Estimated by a model fitted to DFT

LaCuO3 (10-14) (R-3c)/AlInP2 (100) (P-4m2) [zincblende (110)] interface by estimated r²SCAN+rVV10 (remark: this method failed a lab check: work of separation) → ideal work of separation (W_sep) 3 J/m^2
Pmmn Cu3Al(100) on Fd-3m YIr2(111) by estimated r²SCAN+rVV10 → ideal work of separation (W_sep) 3.3 J/m^2
YSi2 (10-10) (P6/mmm)/PtSn2 (111) (Fm-3m) interface by estimated r²SCAN+rVV10 → ideal work of separation (W_sep) 1.2 J/m^2
Y2BiO2 (001) (I4/mmm)/YZn (100) (Pm-3m) interface by estimated r²SCAN+rVV10 → ideal work of separation (W_sep) 2.6 J/m^2
Nb3Te (111) (Pm-3n)/Pb (111) (Fm-3m) interface by estimated r²SCAN+rVV10 → ideal work of separation (W_sep) 2.2 J/m^2
MgSiN2 (010) (Pna21)/Ba2OTe (001) (P4/nmm) interface by estimated r²SCAN+rVV10 → ideal work of separation (W_sep) 0.8 J/m^2
Co2Al9 (001) (P21/c)/NbBO4 (110) (I41/amd) interface by estimated r²SCAN+rVV10 (remark: this method failed a lab check: work of separation) → ideal work of separation (W_sep) 1.8 J/m^2
R-3m PtCoO2(0001) on P4/mmm FePt(100) by estimated r²SCAN+rVV10 → ideal work of separation (W_sep) 5.3 J/m^2